Estimated by a model fitted to DFT

rock-salt ErAs(100) on a tetragonal ZnP₂(001) substrate by ML-predicted r²SCAN+rVV10 (remark: this method failed a lab check: work of separation) -> interfacial work of separation 0.75 J m-2
Fm-3m Pt(110) on Pmc21 AlInN2(010) [wurtzite (10-10)] by ML-predicted r²SCAN+rVV10 (remark: this method failed a lab check: work of separation) -> interfacial work of separation 2.78 J m-2
rutile RuO₂(100) on an orthorhombic Sn₂S₃(101) substrate by ML-predicted r²SCAN+rVV10 (remark: this method failed a lab check: work of separation) -> interfacial work of separation 0.45 J m-2
C15 ScNi₂(111) on a hexagonal NbSe₂(0001) substrate by ML-predicted r²SCAN+rVV10 -> interfacial work of separation 2.29 J m-2
BaF₂(110)/AgMg(110) interface by ML-predicted r²SCAN+rVV10 (remark: this method failed a lab check: a work of adhesion's change between two substrates) -> interfacial work of separation 0.7 J m-2
cubic ZrC(100) on a cubic LaSn₃(100) substrate by ML-predicted r²SCAN+rVV10 -> interfacial work of separation 2.18 J m-2
rhombohedral CsGeI₃(112̄0) on a rhombohedral TlBiS₂(101̄4) substrate by ML-predicted r²SCAN+rVV10 -> interfacial work of separation 0.23 J m-2
orthorhombic Sr₂Si(010) on an orthorhombic RuGa₂(001) substrate by ML-predicted r²SCAN+rVV10 -> interfacial work of separation 2.06 J m-2
Pm-3n V3Sb(100) on F-43m BeS(100) by ML-predicted r²SCAN+rVV10 (remark: this method failed a lab check: work of separation) -> interfacial work of separation 2.47 J m-2
P63mc BeO(10-10) on I-42d CuPN2(101) by ML-predicted r²SCAN+rVV10 -> interfacial work of separation 1.27 J m-2
orthorhombic MoP₂(010) on a C40 NbGe₂(101̄1) substrate by ML-predicted r²SCAN+rVV10 -> interfacial work of separation 2.08 J m-2
I4/mmm WSi2(101) on Fm-3m SrTe(100) by ML-predicted r²SCAN+rVV10 (remark: this method failed a lab check: work of separation) -> interfacial work of separation 0.69 J m-2
cubic BAs(110) on an orthorhombic Ag₂SO₄(011) substrate by ML-predicted r²SCAN+rVV10 -> interfacial work of separation 1.19 J m-2
F-43m TmNiSb(110) on P63mc BeO(11-20) by ML-predicted r²SCAN+rVV10 -> interfacial work of separation 0.77 J m-2
cubic Nb₃Ge(111) on a hexagonal CaAgAs(0001) substrate by ML-predicted r²SCAN+rVV10 (remark: this method failed a lab check: work of separation) -> interfacial work of separation 1.48 J m-2
hexagonal NbSi₂(0001) on a bcc Na(110) substrate by ML-predicted r²SCAN+rVV10 -> interfacial work of separation 1.14 J m-2
cubic ScS(100) on a tetragonal AlInAs₂(100) [zincblende (110)] substrate by ML-predicted r²SCAN+rVV10 (remark: this method failed a lab check: work of separation) -> interfacial work of separation 0.71 J m-2
tetragonal TiAl₃(001) on a cubic ScAl₃(100) substrate by ML-predicted r²SCAN+rVV10 -> interfacial work of separation 3.3 J m-2
rhombohedral Pt₂Te₃(0001) on an orthorhombic ZrPtGe(001) substrate by ML-predicted r²SCAN+rVV10 -> interfacial work of separation 1.41 J m-2
cubic Pd₁₆S₇(110) on a half-Heusler YNiSb(110) substrate by ML-predicted r²SCAN+rVV10 (remark: this method failed a lab check: work of separation) -> interfacial work of separation 2.82 J m-2
WC-type MoP(0001) on an orthorhombic LaRh(010) substrate by ML-predicted r²SCAN+rVV10 -> interfacial work of separation 2.79 J m-2
Pm-3m RuAl(110) on Fd-3m NdMg2(111) by ML-predicted r²SCAN+rVV10 -> interfacial work of separation 3.13 J m-2
cubic LaRu₂(100) on a rhombohedral Ti₅Al₂C₃(0001) substrate by ML-predicted r²SCAN+rVV10 -> interfacial work of separation 3.94 J m-2
cubic LaSn₃(100) on a fcc Au(111) substrate by ML-predicted r²SCAN+rVV10 -> interfacial work of separation 2.07 J m-2